Surrogate-model predictions

1. cubic diamond (carbon), Mn-Au pair (Mn(i)–Au(C)): ML-predicted HSE06 hybrid DFT pair binding energy ((Au(C)–Mn(i))⁺ from Au(C)⁰ + Mn(i)⁺, positive means attraction) 4.46 eV
2. ZrO2 [P42/nmc], Ca migration by the interstitial mechanism, tetragonal, charge +2: ML-r2SCAN meta-GGA migration barrier 2.16 eV
3. β-Ga2O3 [C2/m], Al on Ga's site next to interstitial Ni: surrogate HSE06 hybrid DFT (remark: shallow levels aren't counted) (+/2+) thermodynamic transition level above the valence band edge 2.5 eV
4. β-trisilicon tetranitride, vanadium at an interstitial site next to Ge on the Si site: estimated HSE06 hybrid DFT pair binding energy (neutral pair from neutral constituents, positive means attraction) 0.95 eV
5. quartz (silicon(IV) oxide) [P3221, #154], O-Mg pair (O(i)–Mg(Si)): ML-predicted HSE06 hybrid DFT pair binding energy ((Mg(Si)–O(i))⁺ from Mg(Si)⁺ + O(i)⁰, positive means attraction) 2.7 eV
6. bixbyite diindium trioxide, Ti-N pair (Ti(In)–N(O)): ML-predicted HSE06 hybrid DFT (remark: shallow levels aren't counted) (0/2+) thermodynamic transition level above the valence band edge 1.52 eV
7. zincblende Si0.5Ge0.5, Ni-B pair (Ni(i)–B(Si)), compositionally ordered alloy: surrogate HSE06 hybrid DFT pair binding energy ((B(Si)–Ni(i))⁺ from B(Si)⁻ + Ni(i)⁺ + h⁺, positive means attraction) 0.56 eV
8. zincblende zinc monosulfide, vacancy-O pair (V(Zn)–O(S)): estimated HSE06 hybrid DFT (remark: shallow levels aren't counted) (0/+) thermodynamic transition level above the valence band edge 0.28 eV
9. α-tin(II) oxide, N-C pair (N(O)–C(Sn)): ML-predicted HSE06 hybrid DFT (remark: shallow levels aren't counted) (-/+) thermodynamic transition level above the valence band edge 0.55 eV
10. GaSb (gallium(III) antimonide) [F-43m, #216], diffusion of interstitial Be, zinc-blende, q = 0: ML-predicted r2SCAN meta-GGA migration barrier 0.72 eV
11. HfZrO4 [Pc], O on Hf's site next to Y on Zr's site, an ordered alloy: ML-estimated HSE06 hybrid DFT pair binding energy (neutral pair from neutral constituents, positive means attraction) 1.57 eV
12. rutile SnO2 [P42/mnm], interstitial Li next to interstitial N: ML-HSE06 hybrid DFT pair binding energy (EF at the CBM, positive means attraction) 1.17 eV
13. Si2N2O [Cmc21], Ga on Si's site next to N on O's site: surrogate HSE06 hybrid DFT pair binding energy ((Ga(Si)–N(O))²⁺ from Ga(Si)⁺ + N(O)⁺, positive means attraction) 1.77 eV
14. wurtzite gallium mononitride, K-Zn pair (K(i)–Zn(Ga)): ML-estimated HSE06 hybrid DFT pair binding energy ((Zn(Ga)–K(i))⁰ from Zn(Ga)⁻ + K(i)⁺, positive means attraction) 0.72 eV
15. rutile GeO2 [P42/mnm], B on Ge's site next to Na on Ge's site: ML-predicted HSE06 hybrid DFT (remark: shallow levels aren't counted) (0/+) thermodynamic transition level above the valence band edge 0.44 eV
16. hexagonal boron nitride, Fe-C pair (Fe(B)–C(N)): ML-estimated HSE06 hybrid DFT (remark: shallow levels aren't counted) (-/0) thermodynamic transition level above the valence band edge 2.95 eV
17. 4H-carborundum, Co-N pair (Co(i)–N(C)): ML-HSE06 hybrid DFT pair binding energy ((N(C)–Co(i))⁰ from N(C)⁺ + Co(i)⁻, positive means attraction) 0.98 eV
18. wurtzite aluminium nitride, Te-Sn pair (Te(N)–Sn(Al)): surrogate HSE06 hybrid DFT pair binding energy (EF at midgap, positive means attraction) -0.56 eV
19. TaC (tantalum(IV) carbide) [Fm-3m, #225], C-vacancy-assisted migration of C-site vanadium, rock-salt: ML-predicted r2SCAN meta-GGA migration barrier 4.09 eV
20. diamond-cubic germanium, Na-Al pair (Na(i)–Al(Ge)): ML-HSE06 hybrid DFT pair binding energy (neutral pair from neutral constituents, positive means attraction) 1.13 eV
21. monoclinic hafnium(IV) oxide, vacancy-Se pair (V(O)–Se(O)): estimated HSE06 hybrid DFT (remark: shallow levels aren't counted) (6+/8+) thermodynamic transition level above the valence band edge 0.33 eV
22. ZrSiO4 (zirconium(IV) silicate) [I41/amd, #141], diffusion of interstitial As, zircon-type, q = +3: ML-HSE06 hybrid DFT migration barrier 1.32 eV
23. elemental silicon-I, Cl-Au pair (Cl(i)–Au(Si)): ML-predicted HSE06 hybrid DFT pair binding energy (neutral pair from neutral constituents, positive means attraction) 1.64 eV
24. YF3 (yttrium(III) fluoride) [Pnma, #62], diffusion of interstitial Au, orthorhombic, q = +1: estimated r2SCAN meta-GGA migration barrier 1.14 eV
25. ZnO (zinc monoxide) [P63mc, #186], diffusion of interstitial In, wurtzite, q = +3: ML-r2SCAN meta-GGA migration barrier 1.07 eV
26. α-Al2O3 [R-3c], Mg on Al's site next to interstitial Cl: ML-estimated HSE06 hybrid DFT pair binding energy ((Mg(Al)–Cl(i))⁰ from Mg(Al)⁻ + Cl(i)⁺, positive means attraction) 0.93 eV
27. tetragonal strontium titanium trioxide [I4/mcm, #140], Fe-Be pair (Fe(Ti)–Be(Sr)): surrogate HSE06 hybrid DFT (remark: shallow levels aren't counted) (0/+) thermodynamic transition level above the valence band edge 0.9 eV
28. zincblende cadmium(II) telluride [F-43m, #216], In-F pair (In(Cd)–F(Te)): ML-predicted HSE06 hybrid DFT (remark: shallow levels aren't counted) (0/2+) thermodynamic transition level below the conduction band edge 0.51 eV
29. zincblende indium monophosphide, Li-Si pair (Li(i)–Si(In)): ML-HSE06 hybrid DFT pair binding energy (EF at midgap, positive means attraction) -0.4 eV
30. A-lanthanum sesquioxide, P-Cl pair (P(La)–Cl(O)): estimated HSE06 hybrid DFT (remark: shallow levels aren't counted) (-/+) thermodynamic transition level below the conduction band edge 1.17 eV
31. zincblende gallium monophosphide [F-43m, #216], Na-Cl pair (Na(Ga)–Cl(P)): estimated HSE06 hybrid DFT (remark: shallow levels aren't counted) (2-/-) thermodynamic transition level above the valence band edge 2.2 eV
32. ZnSe [F-43m], W migration by the vacancy mechanism, zinc-blende, on Zn's site, paired with a vacancy of Zn, charge -1: estimated r2SCAN meta-GGA migration barrier 1.76 eV